| compound | theory | remark | mass density [g/cm3] |
|---|---|---|---|
| amorphous ZnO-Ga₂O₃-SiO₂ (molar ratio 82.4:9.9:7.7) | ML-r2SCAN+rVV10 | a learned potential made the glass | 5.17 |